Estimates, from a fitted model

Table. ML-estimated lattice constant c [Å].
hexagonal Eu1 Ge1 Sn1 (P6_3/mmc) = 8.9
Al0.95Ga0.05CuO2 (R-3m) = 18.1
tetragonal Ge1 Hf1 Zr1 (I4/mmm) = 9.3
tetragonal Sc2 Se5 Sr4 Te2 (P4/mbm) = 12.5
tetragonal Ag1 Ir2 Sb2 (I4/mmm) = 9.2
rhombohedral Fe3 In2 Se2 (R-3m) = 13.6
rhombohedral Cr1 F4 O1 (R3m) = 9.2
tetragonal InTlTe0.12Se1.88 (I4/mcm) = 7.7
tetragonal Ag1 As2 Ho1 (P4/nmm) = 9.3
DyNiSn5 (P4/mmm) = 10.4
rhombohedral Ag1 Bi1 H6 (R-3) = 9.9
Rb2CdO4 (I41/a) = 12.0
hexagonal La0.2Y0.8CuSi (P6_3/mmc) = 9.5
rhombohedral F6 Pt1 Sr1 (R-3) = 13.0
Rb6ZnS4 (P63mc) = 9.3
tetragonal O24 Sr11 W4 (I4_1) = 12.3
tetragonal Ca1 Ge1 S1 (P4/nmm) = 8.7
hexagonal Ni1 Tl1 Yb1 (P-62m) = 4.12
rhombohedral Fe1 O3 P1 (R-3) = 11.6
rhombohedral As1 H6 Rb1 (R-3) = 9.5
trigonal Br1 Ni1 O2 Sr2 (P3_121) = 15.6
hexagonal Ga1 O9 Tb3 W1 (P6_3) = 7.0
tetragonal C1 Cs1 F3 (I4/mcm) = 9.8
MnNbBiO6 (P-31c) = 7.2
tetragonal Ba2 F2 O1 Sb2 Ti2 (I4/mmm) = 21.4
tetragonal Ba0.9Ca0.1MgPF (P4/nmm) = 11.0
hexagonal Gd1 H3 S3 (P6_3/m) = 5.0
tetragonal Cu2ZnSnS0.7Se3.3 (I-4) = 11.4
hexagonal Fe1 Gd6 Sb2 (P-62m) = 4.68
Mo0.45Hf8.55W4NiO0.84 (P63/mmc) = 8.8
tetragonal H1 O4 Pd2 Sb1 (P4/nmm) = 6.3